Surrogate-model predictions

ML-r2SCAN+rVV10 predicts that hexagonal MnAs(101̄0)/monoclinic NbSb₂(201̄) has an ideal work of separation of 1.22 J m-2.
ML-r2SCAN+rVV10 gives rhombohedral CaCN₂(011̄2)/cubic FeS₂(100) an ideal work of separation of 0.54 J m-2.